Estimates, from a fitted model

# ML-estimated band-gap energy [eV]; ML-estimated Debye temperature Θ_D [K]
InP0.91Sb0.09 1.14 290
InSb0.28As0.72 0.19 230
As3NaPdSr 0.76 230
K2PdAs10 1.20 190
SrYb0.8Eu6Si3B5.2H2O26 3.76 480
Pt0.097Pd0.873S2 0.68 250
Cs4SnBr6 3.64 110
BiOBr0.7I0.3 1.98 160
Na0.25Li0.75Zn2GaO4 3.84 440
Zn0.85Hg0.15Te 1.52 200
Al0.47In0.53P 2.30 380
Y6TiS11 1.41 340
NaHoSeS 3.38 270
Sm2Mg2Bi3Sb3O17 3.23 390
Cs2La3PtCI11 2.06 100
Ta3ZnAg3WN8 1.54 360